Approximate values from a learned model for real and hypothetical materials (not simulated directly)

## tetragonal VPrO4 in P4/nbm, for T = 300 K
ML-r²SCAN results
heat-capacity-weighted anharmonic phonon linewidth as a percentage of frequency: 1.76

## orthorhombic MnCa3Sb2O9 in Pmmm, for T = 300 K
ML-r2SCAN+U results
heat-capacity-weighted anharmonic phonon linewidth as a percentage of frequency: 3.29

## orthorhombic RuRaO4 in Pnma, for T = 300 K
ML-r²SCAN results
heat-capacity-weighted anharmonic phonon linewidth as a percentage of frequency: 7.54

## BaCuV2O7 in P-1, at 300 K
ML-r²SCAN results
heat-capacity-weighted anharmonic phonon linewidth as a percentage of frequency: 2.73

## LuAl3C3 in Pbca, at 300 K
ML-r²SCAN results
heat-capacity-weighted anharmonic phonon linewidth as a percentage of frequency: 2.03

## triclinic ordered K2.5Rb1.5MgTeC2O9 in P-1, for T = 300 K
ML-r²SCAN results
heat-capacity-weighted anharmonic phonon linewidth as a percentage of frequency: 6.75

## tetragonal ZnSrAsF in P4/nmm, for T = 300 K
ML-r²SCAN results
heat-capacity-weighted anharmonic phonon linewidth as a percentage of frequency: 2.17

## monoclinic TaSrF7 in P21/m, for T = 300 K
ML-r²SCAN results
heat-capacity-weighted anharmonic phonon linewidth as a percentage of frequency: 5.95

## cubic BiNiY in F-43m, for T = 300 K
ML-r²SCAN results
heat-capacity-weighted anharmonic phonon linewidth as a percentage of frequency: 0.81

## Mg3Al4Cd6Te15 in P-42m, at 300 K
ML-r²SCAN results
heat-capacity-weighted anharmonic phonon linewidth as a percentage of frequency: 1.43

## triclinic NiCaP2O7 in P-1, for T = 300 K
ML-r2SCAN+U results
heat-capacity-weighted anharmonic phonon linewidth as a percentage of frequency: 2.69

## RbAuSe in Pmma, at 300 K
ML-r2SCAN+rVV10 results
heat-capacity-weighted anharmonic phonon linewidth as a percentage of frequency: 4.69

## Mg4MnN4 in P-1, at 300 K
ML-r²SCAN results
heat-capacity-weighted anharmonic phonon linewidth as a percentage of frequency: 1.59

## CaTcO4Br in C2/m, at 300 K
ML-r2SCAN+rVV10 results
heat-capacity-weighted anharmonic phonon linewidth as a percentage of frequency: 6.39

## spinel Sc2ZnS4, for T = 300 K
ML-r2SCAN+rVV10 results
heat-capacity-weighted anharmonic phonon linewidth as a percentage of frequency: 1.45

## monoclinic SnMgAg2Te4 in P2, for T = 300 K
ML-r²SCAN results
heat-capacity-weighted anharmonic phonon linewidth as a percentage of frequency: 4.62

## trigonal ZrSi3S4O16 in P312, for T = 300 K
ML-r²SCAN results
heat-capacity-weighted anharmonic phonon linewidth as a percentage of frequency: 3.37

## rhombohedral LiSr3Be3B3O9F4 in R3m, for T = 300 K
ML-r²SCAN results
heat-capacity-weighted anharmonic phonon linewidth as a percentage of frequency: 3.98

## tetragonal BaN2Mg2 in I4/mcm, for T = 300 K
ML-r²SCAN results
heat-capacity-weighted anharmonic phonon linewidth as a percentage of frequency: 2.18

## monoclinic ZrTl2Se3 in P21/m, for T = 300 K
ML-r2SCAN+rVV10 results
heat-capacity-weighted anharmonic phonon linewidth as a percentage of frequency: 4.83

## monoclinic Sn2Al4KP5 in Cc, for T = 300 K
ML-r2SCAN+rVV10 results
heat-capacity-weighted anharmonic phonon linewidth as a percentage of frequency: 1.24

## tetragonal CaTeO4 in I41/a, for T = 300 K
ML-r²SCAN results
heat-capacity-weighted anharmonic phonon linewidth as a percentage of frequency: 2.17

## rhombohedral MgGe3S6O24 in R3, for T = 300 K
ML-r²SCAN results
heat-capacity-weighted anharmonic phonon linewidth as a percentage of frequency: 3.78

## triclinic ordered Cs1.5Rb1.5SrCu7Se3S3 in P-1, for T = 300 K
ML-r²SCAN results
heat-capacity-weighted anharmonic phonon linewidth as a percentage of frequency: 5.35

## monoclinic MnCaS2 in Pm, for T = 300 K
ML-r2SCAN+rVV10 results
heat-capacity-weighted anharmonic phonon linewidth as a percentage of frequency: 3.48

## monoclinic NpVCa2O6 in P21/c, for T = 300 K
ML-r2SCAN+U results
heat-capacity-weighted anharmonic phonon linewidth as a percentage of frequency: 2.34

## tetragonal DyScAs2O8 in I-4m2, for T = 300 K
ML-r²SCAN results
heat-capacity-weighted anharmonic phonon linewidth as a percentage of frequency: 1.93

## orthorhombic KBC4O8 in Cmcm, for T = 300 K
ML-r²SCAN results
heat-capacity-weighted anharmonic phonon linewidth as a percentage of frequency: 4.89

## tetragonal In2TeS2 in I41md, for T = 300 K
ML-r2SCAN+rVV10 results
heat-capacity-weighted anharmonic phonon linewidth as a percentage of frequency: 1.87

## KGdW2O8 in C2/c, at 300 K
ML-r²SCAN results
heat-capacity-weighted anharmonic phonon linewidth as a percentage of frequency: 2.06

## tetragonal AlScAg2Se4 in I-4, for T = 300 K
ML-r2SCAN+rVV10 results
heat-capacity-weighted anharmonic phonon linewidth as a percentage of frequency: 6.32

## triclinic Cr3Ca2Sb3O16 in P-1, for T = 300 K
ML-r²SCAN results
heat-capacity-weighted anharmonic phonon linewidth as a percentage of frequency: 2.38